Estimated by a model fitted to DFT

compound; method; remark; work of separation [J/m²]
lithium (110) on calcium tungstate (112); ML-predicted r2SCAN+rVV10; this method failed a lab check: a work of adhesion's change between two substrates; 1.14
Cu2MgSiSe4 (010) on Ca4As2O (101); ML-predicted r2SCAN+rVV10; -; 0.92
ruthenium (10-11) on vanadium dihydride (110); ML-predicted r2SCAN+rVV10; -; 3.96
P-43m Cu3TaSe4(110) on Pnma LaCrO3(100); ML-predicted r2SCAN+rVV10; -; 0.95
Fd-3m Si(100) on P-3m1 Cs2PtC2(10-10); ML-predicted r2SCAN+rVV10; -; 0.62
barium sulfide (100) on RbO (001); ML-predicted r2SCAN+rVV10; -; 0.19
calcium monophosphide (10-10) on AlGaAs2 (100) [zincblende (110)]; ML-predicted r2SCAN+rVV10; -; 1.18
I4/mmm La2BiO2(103) on Pm-3m ZrRh3(110); ML-predicted r2SCAN+rVV10; -; 2.17
Fd-3m YRh2(110) on F-43m SiC(110); ML-predicted r2SCAN+rVV10; this method failed a lab check: work of separation; 3.87
P4/mmm MnIr(112) on Fm-3m Co2FeAl(100); ML-predicted r2SCAN+rVV10; -; 4.26
hafnium (0001) on strontium fluoride (111); ML-predicted r2SCAN+rVV10; this method failed a lab check: a work of adhesion's change between two substrates; 0.79
P63/mmc C(0001) on R-3m RbLaO2(10-14); ML-predicted r2SCAN+rVV10; this method failed a lab check: work of separation; 0.36
P4/mmm Ba2Nb5O9(001) on P63/mmc Ti(10-10); ML-predicted r2SCAN+rVV10; -; 3.08
iridium trifluoride (10-14) on gallium fluoride (10-14); ML-predicted r2SCAN+rVV10; -; 2.78
rhombohedral lanthanum aluminate (10-14) on sodium magnesium fluoride (001); ML-predicted r2SCAN+rVV10; -; 2.38
Fm-3m ThN(100) on I41/a BaMoO4(001); ML-predicted r2SCAN+rVV10; this method failed a lab check: work of separation; 1.5